Surrogate-model predictions

Formula & System & Theory & Energy released by the reaction Mo_Hf(0) + Na_i(+1) → Mo_Hf–Na_i(+1) [eV] \\
\hline
monoclinic HfO2 & first-neighbour pair formed by substitutional Mo on the Hf site and the Na_i defect & ML-HSE06 & 0.14 \\